In<sub>0.375</sub>Ga<sub>0.625</sub>As<sub>0.125</sub>Sb<sub>0.875</sub>/Hg<sub>0.625</sub>Cd<sub>0.375</sub>S<sub>0.25</sub>Se<sub>0.75</sub> interface, (001) orientation, at the in-plane lattice constant of ZnTe by ML-HSE06+SOC (remark: this method failed a lab check) => hole barrier from the first layer into the second 1.00 eV
InAs0.75P0.25/InAs0.875Sb0.125 on InP(001) by ML-HSE06+SOC (remark: this method failed a lab check) => hole barrier from the first layer into the second -0.32 eV
Zn<sub>x</sub>Mg<sub>1−x</sub>Se (x = 0.9375)/Pd interface, (001) orientation, at the in-plane lattice constant of InP by ML-HSE06+SOC (remark: this method failed a lab check) => hole barrier from the first layer into the second -0.20 eV
Si0.8125Ge0.1875/Si0.5625Ge0.4375 on GaAs(110) by ML-HSE06+SOC (remark: this method failed a lab check) => hole barrier from the first layer into the second -0.13 eV
In<sub>0.3125</sub>Al<sub>0.6875</sub>As<sub>0.6875</sub>Sb<sub>0.3125</sub>/In<sub>x</sub>Al<sub>1−x</sub>P (x = 0.75) interface, (001) orientation, at the in-plane lattice constant of InP by ML-HSE06+SOC (remark: this method failed a lab check) => hole barrier from the first layer into the second 0.58 eV
In0.5Ga0.5P/Al0.1875Ga0.8125As on InAs(110) by ML-HSE06+SOC (remark: this method failed a lab check) => hole barrier from the first layer into the second -0.28 eV
Al<sub>0.75</sub>Ga<sub>0.25</sub>As<sub>0.5</sub>P<sub>0.5</sub>/GaAs interface, (001) orientation, at the in-plane lattice constant of GaAs<sub>0.875</sub>P<sub>0.125</sub> by ML-HSE06+SOC (remark: this method failed a lab check) => hole barrier from the first layer into the second -0.65 eV
In0.125Al0.875As0.3125P0.6875/In0.125Al0.3125Ga0.5625As0.8125P0.1875 on InP(001) by ML-HSE06+SOC (remark: this method failed a lab check) => hole barrier from the first layer into the second -0.42 eV